Li<sub>2</sub>VN<sub>2</sub> in P4<sub>2</sub>/nmc was studied in ML-r²SCAN, where its shear modulus equals 70 GPa.